ML-HSE06 predicts that In₃WO₇ (space group P1, #1) has an ion-clamped dielectric constant of 4.98.
ML-r2SCAN+rVV10 with HSE06 band edges gives NiAl(110) on Sr-ended SrSnO3(010) (orthorhombic perovskite structure) an n-SBH of 0.04 eV.
ML-HSE06 predicts that InGa₃As₂Se₃ (space group C2, #5) has an estimated electronic band gap of 1.53 eV.
ML-r2SCAN gives non-crystalline 77Al₂O₃·23MgO (remark: a learned potential made the glass) a ΔEf of -3.08 eV atom⁻¹.
ML-r2SCAN+rVV10 predicts that a film of monoclinic LuNbO₄(010) on rosiaite-type PbSb₂O₆(10-11) (remark: this method failed a lab check) has a work per unit area to separate the interface into two free surfaces of 1.03 J m-2.
ML-r2SCAN gives Al₁₀Zn₁₂Ag₅Pt₃ (space group C2, #5) a bulk modulus K of 112 GPa.
ML-r2SCAN+U gives BiY(PO₄)₂ (space group C2/m, #12) an estimated electronic band gap of 4.40 eV.
ML-r2SCAN, quasi-harmonic to first order gives FrK₇Pb₈I₇F₁₇ (space group Cmcm, #63) a r2SCAN-calculated average linear thermal expansivity at room temperature of 27.7 ppm/°C.
ML-r2SCAN predicts that BaAgGa3 (space group I4mm) has an estimated electronic band gap of 0.00 eV.
ML-HSE06 gives non-crystalline Ge₄₉Te₁₅Se₃₆ (remark: a learned potential made the glass) an estimated Eg excluding tail states of 1.59 eV.
ML-r2SCAN predicts that a (0 0 1)-oriented Ca₂Co₃P₃ surface (space group Immm, #71) has a WF of 2.08 eV.
ML-r2SCAN gives the Pd–AlGaN₂(10-10) interface a specific interfacial energy of 1.35 J m-2.